A fitted model's guesses for materials that may not exist.

ML-r²SCAN+rVV10 gives Sn9Te3Se11 [Immm, orthorhombic] an estimated electronic band gap of 0.00 eV.